{"compound": "HfPt2Cu", "space_group": "I4/mmm", "system": "Cu migration by the vacancy mechanism, path: the easiest", "method": "ML-r2SCAN on a learned potential's paths", "migration barrier [eV]": 1.3}
{"compound": "tetragonal CaMoO4", "space_group": "I41/a, No. 88", "system": "interstitial Ca (Ca_i) diffusion, ion charge: 2, path: the easiest", "method": "ML-HSE06 on a learned potential's paths", "migration barrier [eV]": 0.5}
{"compound": "orthorhombic CaTiO3", "space_group": "Pnma, No. 62", "system": "O vacancy hopping, ion charge: -2, path: the easiest", "method": "ML-r2SCAN on a learned potential's paths", "migration barrier [eV]": 0.6}
{"compound": "tetragonal Y2Si5", "space_group": "I41/a, No. 88", "system": "Si vacancy hopping, path: the easiest", "method": "ML-r2SCAN on a learned potential's paths", "migration barrier [eV]": 0.5}